Estimates for ideal, clean interfaces

ML-predicted r2SCAN+rVV10 run on AuBr(001) (P42/ncm)/BaTiO3(100) (P4mm) interface finished: work of separation W_sep = 0.49 J/m^2
ML-predicted r2SCAN+rVV10 run on NdPt2(110) (Fd-3m)/ThTe(110) (Pm-3m) interface finished: work of separation W_sep = 2.91 J/m^2
ML-predicted r2SCAN+rVV10 run on W(110) on a RuO2(110) (rutile type) substrate (remark: this method has passed no lab check, and failed one on pairs that react) finished: work of separation W_sep = 4.13 J/m^2
ML-predicted r2SCAN+rVV10 run on Nb3Si(110) (P42/n)/TaO2(100) (P42/mnm) interface finished: work of separation W_sep = 3.15 J/m^2